Surrogate-model predictions

Crystal & Space group & Case & Functional & Result \\
\hline
ZrSiO4 & - & mobile interstitial Hf with charge +2, zircon-type & ML-predicted HSE06 & hopping barrier for long-range diffusion 0.52 eV \\
NiSi2 & - & Hf_Ni-V_Ni pair, fluorite-type & surrogate r2SCAN & migration enthalpy 2.94 eV \\
ZnS & F-43m & migration of interstitial Zr, zinc-blende, charge +1 & ML-estimated r2SCAN & migration barrier 1.24 eV \\
ZrO2 & P21/c & +4 state of mobile interstitial Mn, monoclinic & estimated r2SCAN & energy barrier for diffusion (excluding formation) 2.45 eV \\
AlAs & F-43m & -3 state of the interstitial N atom, zinc-blende & estimated r2SCAN & energy barrier for diffusion (excluding formation) 1.77 eV \\
InGaZnO4 & P2/m & +5 state of As(i), ordered crystalline & estimated r2SCAN & migration barrier 1.97 eV \\
HfSiO4 & I41/amd & migration of interstitial bromine, zircon-type, charge +3 & ML-estimated r2SCAN & long-range migration barrier 1.18 eV \\
GaP & - & -5 state of Cu on Ga moving with a neighbouring V_Ga, zinc-blende & ML-estimated HSE06 & diffusion barrier 1.93 eV \\
cuprite Cu2O & - & interstitial Sn atoms, q = +4 & estimated r2SCAN & migration barrier 0.97 eV \\
wurtzite GaN & - & mobile interstitial Sn, q = 0 & surrogate HSE06 & migration energy 1.37 eV \\
wurtzite BeO & - & Ti interstitial in the +1 charge state & surrogate r2SCAN & migration barrier 1.63 eV \\
In2O3 & Ia-3 & interstitial N atom carrying total charge -3, bixbyite & surrogate r2SCAN & activation energy for migration 2 eV \\